Estimated by a model fitted to DFT

crystal; symmetry; case; method; remark; result
α-quartz silica; -; (Sr_Si–P_Si) defect complex; estimated HSE; -; association energy (neutral defects, positive if bound) 5.93 eV
CuAu-I ordered InGaAs2; P-4m2; Re on Ga's site next to a vacancy of Ga, an ordered alloy; ML-HSE; -; association energy (Re_Ga¹⁺ + V_Ga¹⁻ → (Re_Ga-V_Ga)⁰, positive if bound) 0.97 eV
wurtzite AlN; P63mc; As on N's site next to Mn on Al's site; estimated HSE; -; association energy (n-type limit, EF = Ec, positive if bound) 0.32 eV
4H-silicon carbide; #186; (Oᵢ–Bi_Si) defect complex; ML-HSE; shallow levels aren't counted; (3−/1−) level relative to the valence band maximum 3.1 eV
monoclinic zirconia; -; (Mg_Zr–C_Zr) defect complex; surrogate HSE; -; association energy (C_Zr¹⁺ + Mg_Zr¹⁺ → (C_Zr-Mg_Zr)²⁺, positive if bound) 1.09 eV
HfO2; Pca21; Ti on Hf's site next to interstitial Li; ML-estimated HSE; -; association energy (EF = Ev + Eg/2, positive if bound) 0.38 eV
bixbyite In2O3; Ia-3; C on O's site next to Se on O's site; estimated HSE; -; association energy (n-type limit, EF = Ec, positive if bound) 0.86 eV
α-Al2O3; R-3c; P on O's site next to interstitial H; surrogate HSE; -; association energy (P_O⁵⁺ + Hᵢ¹⁺ → (P_O-Hᵢ)⁶⁺, positive if bound) -1.29 eV
cadmium telluride (CdTe); -; (Sr_Cd–Al_Cd) defect complex; estimated HSE; -; association energy (Al_Cd¹⁺ + Sr_Cd⁰ → (Al_Cd-Sr_Cd)¹⁺, positive if bound) 0.12 eV
gallium nitride (GaN); -; interstitial vanadium atom next to boron on the gallium site; surrogate HSE; -; association energy (B_Ga⁰ + vanadiumᵢ⁰ → (B_Ga-vanadiumᵢ)⁰, positive if bound) 1.29 eV
β-gallium oxide; -; (Zr_Ga–Nb_Ga) defect complex; estimated HSE; -; association energy (Nb_Ga¹⁺ + Zr_Ga¹⁺ → (Nb_Ga-Zr_Ga)²⁺, positive if bound) -0.27 eV
zinc oxide (ZnO); -; (Ge_Zn–F_O) defect complex; ML-HSE; shallow levels aren't counted; (1+/3+) level relative to the valence band maximum 1.52 eV